Crystal & Method & Remark & Hole barrier from the film into the substrate [eV] \\
\hline
Fm-3m SrF2(111) on Ia-3 Lu2O3(110) & ML-r2SCAN+rVV10 with HSE06 band edges & - & -3.31 \\
PrScO$_{3}$(100) on top of YCuO$_{2}$(11-20), coincidence cell 2 & ML-r2SCAN+rVV10 with HSE06 band edges & 4f levels left out & -1.53 \\
SrTa$_{2}$O$_{6}$(100) on top of BaPdS$_{2}$(110) & ML-r2SCAN+rVV10 with HSE06 band edges & - & -3.50 \\
CaGa$_{4}$O$_{7}$(20-1) on top of Ag$_{2}$SiO$_{3}$(001) & ML-r2SCAN+rVV10 with HSE06 band edges & - & -1.19 \\
I41/a BaWO4(001) on P-43m Cu3TaSe4(110) & ML-r2SCAN+rVV10 with HSE06 band edges & - & -3.31 \\
GeSe(001) on top of ScAlO$_{3}$(100) & ML-r2SCAN+rVV10 with HSE06 band edges & - & 3.24 \\
Ba$_{5}$Sb$_{4}$(100) on top of AlAs(110) & ML-r2SCAN+rVV10 with HSE06 band edges & - & 0.70 \\
Fe$_{2}$O$_{3}$(10-11) on top of BP(100) & ML-r2SCAN+rVV10 with HSE06 band edges & - & -1.96 \\